A fitted model's guesses for real and hypothetical materials (not calculations).

formula	symmetry	functional	hole mass [m_e]
monoclinic Mg₃Al₁₄O₂₄	Cm, No. 8	ML-r2SCAN+rVV10	7.6
monoclinic CsBiSe₂	C2/c, No. 15	ML-r²SCAN	2.17